Neural-network predictions for known or invented materials:

CaP2S6 [R3] was studied in ML-r2SCAN+rVV10 and r2SCAN, where its largest thin-film piezoelectric coefficient e31,f equals 0.262 C/m2.
the Ti-Ni-Ir compound Ti2NiIr [P4/mmm] was studied in ML-DFT-r2SCAN, where its interband ε2 at 0.5 eV equals 64.
Within ML-r2SCAN+U, the magnesium nickel oxide MgNi3O4 [I4/mmm] is found to have a mean atomic volume of 9.16 A^3/atom.
Within ML-DFT-r2SCAN, K2CaRuCl4O10 [P-1] is found to have a d(log moment)/d(log volume) of 0.04.